melt-quenched amorphous Al2O3-SiO2-TiO2-TeO2 (molar ratio 29:36.1:24.5:10.3) by ML-r2SCAN+rVV10 (remark: a learned potential made the glass) => E 95 GPa
NaNbO3/Ba0.5Sr0.5TiO3 on LaGa0.25Sc0.75O3(001) by an ML model of a dielectric-dependent hybrid + spin-orbit coupling (remark: this method failed a lab check) => hole barrier from NaNbO3 into Ba0.5Sr0.5TiO3 -0.2 eV
rhombohedral SnBiPSe [R3m, no. 160], (11-23) face by ML-r2SCAN => electron work function 4.1 eV
monoclinic Ti2Cr3Cu5Au5O25 [P21/c, no. 14] by ML-r2SCAN+U+rVV10 => rigidity modulus 45 GPa
fcc Pt, single indium impurity atom by ML-r2SCAN => enthalpy of solution from the pure element -1.7 eV
orthorhombic titanium rhenium silicide (Ti2ReSi6) [C222, no. 21] by ML-r2SCAN => ΔE_f -0.5 eV/atom
amorphous Ta47Si27La14Zr12 oxide by ML-r2SCAN (remark: a learned potential made the glass) => ε(0) 14
ErCo2Ge2 [P-1] by ML-PBEsol (remark: 4f levels left out) => predicted band gap E_g 0.0 eV